Estimates for ideal, clean interfaces

{"compound": "Hf3AlN (001) with a ZrSi2 (021) overlayer", "method": "ML-estimated r2SCAN+rVV10", "interface separation energy [J m-2]": 3}
{"compound": "P-3m1 MgBr2(0001) on P41212 TeO2(110)", "method": "ML-estimated r2SCAN+rVV10", "interface separation energy [J m-2]": 0.2}
{"compound": "BaMoO3 (100) with an YB6 (110) overlayer", "method": "ML-estimated r2SCAN+rVV10", "interface separation energy [J m-2]": 2.7}
{"compound": "FePd (101) with a HoRh (110) overlayer", "method": "ML-estimated r2SCAN+rVV10", "interface separation energy [J m-2]": 3.1}
{"compound": "AgCoO2 (10-10) with an Ag2F (10-10) overlayer", "method": "ML-estimated r2SCAN+rVV10", "remark": "this method failed a lab check: work of separation", "interface separation energy [J m-2]": 1.1}
{"compound": "Mg (10-10) with a HgIn (11-20) overlayer", "method": "ML-estimated r2SCAN+rVV10", "interface separation energy [J m-2]": 1.3}
{"compound": "SrZnO2 (100) with a Pd3Sn (110) overlayer", "method": "ML-estimated r2SCAN+rVV10", "remark": "this method failed a lab check: work of separation", "interface separation energy [J m-2]": 1}
{"compound": "Pmc21 AlInN2(110) [wurtzite (10-10)] on F-43m GaN(111)B", "method": "ML-estimated r2SCAN+rVV10", "interface separation energy [J m-2]": 2.9}
{"compound": "I4/mcm Mo5Si3(110) on I23 Bi12SiO20(100)", "method": "ML-estimated r2SCAN+rVV10", "remark": "this method failed a lab check: work of separation", "interface separation energy [J m-2]": 2.2}
{"compound": "KI (110) with a SrSn (010) overlayer", "method": "ML-estimated r2SCAN+rVV10", "remark": "this method failed a lab check: work of separation", "interface separation energy [J m-2]": 0.3}
{"compound": "YGe (001) with a Ta3B2 (111) overlayer", "method": "ML-estimated r2SCAN+rVV10", "interface separation energy [J m-2]": 3}
{"compound": "P63/mmc Mg(0001) on R-3m RbDyO2(10-11)", "method": "ML-estimated r2SCAN+rVV10", "remark": "this method failed a lab check: work of separation", "interface separation energy [J m-2]": 0.3}
{"compound": "P-3m1 Ta2C(0001) on Pm-3m HfIr3(100)", "method": "ML-estimated r2SCAN+rVV10", "interface separation energy [J m-2]": 7.2}
{"compound": "Si (110) with an YB2 (11-20) overlayer", "method": "ML-estimated r2SCAN+rVV10", "remark": "this method failed a lab check: work of separation", "interface separation energy [J m-2]": 3.2}
{"compound": "Sr2GeSe4 (100) with a Bi2Te2Se (0001) overlayer", "method": "ML-estimated r2SCAN+rVV10", "interface separation energy [J m-2]": 0.3}
{"compound": "CuGaS2 (103) with a VRh3 (110) overlayer", "method": "ML-estimated r2SCAN+rVV10", "remark": "this method failed a lab check: work of separation", "interface separation energy [J m-2]": 2.8}